compound & symmetry & functional & elastic modulus c$_{13}$ [GPa] \\
\hline
Mg$_{3}$CuGe$_{4}$Au$_{8}$ & Immm & ML-r²SCAN & 87 \\
ScTaO4 & P2/c & ML-r2SCAN+U & 150 \\
W$_{2}$ReC$_{3}$ (tungsten rhenium carbide) & P$\bar{6}$2m & ML-r²SCAN & 195 \\
BaZrAl4Ni2S11 & C2/m & ML-r2SCAN+rVV10 & 33 \\
Cu$_{2}$ZnGaSe$_{4}$ (copper zinc gallium selenide) & Pm & ML-r2SCAN+rVV10 & 46 \\
Ti8Ag2Sn & C2/m & ML-r²SCAN & 67 \\
Nd-Ni-Ga compound Nd$_{3}$NiGa$_{10}$ & Pmmm & ML-r²SCAN & 46 \\
Ga3Se4 & C2/m & ML-r2SCAN+rVV10 & 14 \\
Sr-Pt-Ga compound SrPt$_{2}$Ga & P6$_{3}$/mmc & ML-r²SCAN & 50 \\
Pr-Sm-Al-Cu compound PrSmAl$_{16}$Cu$_{4}$ & Pbam & ML-r²SCAN & 62 \\
C$_{44}$H$_{30}$N$_{4}$ & P$\bar{1}$ & ML-r2SCAN+rVV10 & 9 \\
CaAgTi(PO$_{4}$)$_{3}$ & R3c & ML-r²SCAN & 81 \\
Ba$_{9}$Sr$_{12}$Ca$_{9}$Zn$_{7}$Ga$_{3}$ & P3m1 & ML-r²SCAN & 8 \\
CrTiV$_{2}$S$_{10}$ (chromium titanium vanadium sulfide) & P$\bar{4}$m2 & ML-r2SCAN+rVV10 & 15 \\
Sr3ScZn4 & P4/mmm & ML-r²SCAN & 24 \\
Mg4Zn2Al5 & P2/m & ML-r²SCAN & 44 \\